Calculated results with some random noise added

Task: estimate the approximate HSE06 result for the ($\mathrm{Mg_{Si}}$–$\mathrm{O_{C}}$) defect complex in 4H-SiC.
Answer: binding energy of the complex (positive if bound) for neutral pair from neutral constituents 6.06 eV

Task: estimate the approximate HSE06 result for Be on C's site next to Mg on C's site in C (Fd-3m).
Answer: binding energy of the complex (positive if bound) for ($\mathrm{Be_{C}}$–$\mathrm{Mg_{C}}$)$^{2-}$ formed from $\mathrm{Be_{C}}^{-}$ + $\mathrm{Mg_{C}}^{-}$ 4.74 eV

Task: estimate the approximate HSE06 result for the ($\mathrm{Mn_{Ga}}$–$\mathrm{Sn_{Ga}}$) defect complex in GaN.
Answer: binding energy of the complex (positive if bound) for ($\mathrm{Mn_{Ga}}$–$\mathrm{Sn_{Ga}}$)$^{+}$ formed from $\mathrm{Mn_{Ga}}^{0}$ + $\mathrm{Sn_{Ga}}^{+}$ 0.25 eV

Q: What does approximate HSE06 give for the ($\mathrm{Al_{Ga}}$–$\mathrm{V_{O}}$) defect complex in β-Ga$_2$O$_3$?
A: The binding energy of the complex (positive if bound) for neutral pair from neutral constituents is 0.04 eV.

Task: estimate the approximate HSE06 result for the ($\mathrm{In_{Hf}}$–$\mathrm{Sr_{Hf}}$) defect complex in monoclinic HfO$_2$ (remark: the host may rearrange around In_Hf–Sr_Hf(0); the host may rearrange around Sr_Hf(+1)).
Answer: binding energy of the complex (positive if bound) for ($\mathrm{In_{Hf}}$–$\mathrm{Sr_{Hf}}$)$^{0}$ formed from $\mathrm{In_{Hf}}^{-}$ + $\mathrm{Sr_{Hf}}^{+}$ 0.56 eV

Task: estimate the approximate HSE06 result for the ($\mathrm{Na_{Zn}}$–$\mathrm{Na_{Zn}}$) defect complex in ZnO (remark: a level of Na_Zn may be missing).
Answer: binding energy of the complex (positive if bound) for Fermi level at the conduction band minimum -0.39 eV

Task: estimate the approximate HSE06 result for the ($\mathrm{V_{Ca}}$–$\mathrm{V_{F}}$) defect complex in CaF$_2$ (Fm$\bar{3}$m).
Answer: binding energy of the complex (positive if bound) for Fermi level at the conduction band minimum -0.98 eV

Task: estimate the approximate HSE06 result for Cl on S's site next to Re on W's site in 2H-WS2 (P63/mmc) (remark: the donor level of Re_W is probably too deep).
Answer: binding energy of the complex (positive if bound) for ($\mathrm{Cl_{S}}$–$\mathrm{Re_{W}}$)$^{+}$ formed from $\mathrm{Cl_{S}}^{+}$ + $\mathrm{Re_{W}}^{0}$ 0.4 eV

Task: estimate the approximate HSE06 result for the ($\mathrm{N_{O}}$–$\mathrm{Si_{La}}$) defect complex in hexagonal La$_2$O$_3$ (remark: the host may rearrange around N_O(+2)).
Answer: binding energy of the complex (positive if bound) for ($\mathrm{N_{O}}$–$\mathrm{Si_{La}}$)$^{3+}$ formed from $\mathrm{N_{O}}^{2+}$ + $\mathrm{Si_{La}}^{+}$ 0.2 eV

Q: What does approximate HSE06 give for the ($\mathrm{Ge_{Zr}}$–$\mathrm{Mg_{Zr}}$) defect complex in monoclinic ZrO$_2$ (remark: the host may rearrange around Ge_Zr–Mg_Zr(0); the host may rearrange around Mg_Zr(+2))?
A: The binding energy of the complex (positive if bound) for Fermi level at the host's own trapped hole's level is -0.32 eV.

Q: What does approximate HSE06 give for the ($\mathrm{Al_{Zn}}$–$\mathrm{V_{Zn}}$) defect complex in InGaZnO$_4$ (P2/m) (long-range-ordered alloy)?
A: The binding energy of the complex (positive if bound) for ($\mathrm{Al_{Zn}}$–$\mathrm{V_{Zn}}$)$^{-}$ formed from $\mathrm{Al_{Zn}}^{+}$ + $\mathrm{V_{Zn}}^{2-}$ is 0.81 eV.

Task: estimate the approximate HSE06 result for Zn on In's site next to a vacancy of In in bixbyite In2O3 (Ia-3) (remark: Zn_In–v_In(-4) may not be converged).
Answer: binding energy of the complex (positive if bound) for ($\mathrm{Zn_{In}}$–$\mathrm{V_{In}}$)$^{4-}$ formed from $\mathrm{Zn_{In}}^{-}$ + $\mathrm{V_{In}}^{3-}$ -0.92 eV

Q: What does approximate HSE06 give for the ($\mathrm{N_{O}}$–$\mathrm{V_{O}}$) defect complex in theta-Al$_2$O$_3$?
A: The binding energy of the complex (positive if bound) for neutral pair from neutral constituents is 1.43 eV.

Q: What does approximate HSE06 give for the ($\mathrm{F_{O}}$–$\mathrm{V_{O}}$) defect complex in alpha-SnO?
A: The binding energy of the complex (positive if bound) for Fermi level at the valence band maximum is -0.15 eV.

Task: estimate the approximate HSE06 result for the ($\mathrm{As_{B}}$–$\mathrm{Si_{B}}$) defect complex in c-BAs.
Answer: binding energy of the complex (positive if bound) for ($\mathrm{As_{B}}$–$\mathrm{Si_{B}}$)$^{2+}$ formed from $\mathrm{As_{B}}^{+}$ + $\mathrm{Si_{B}}^{+}$ -0.56 eV

Q: What does approximate HSE06 give for the ($\mathrm{V_{O}}$–$\mathrm{H_{i}}$) defect complex in rutile GeO$_2$ (P4$_2$/mnm) (remark: the atom fills the vacancy)?
A: The binding energy of the complex (positive if bound) for neutral pair from neutral constituents is 1.12 eV.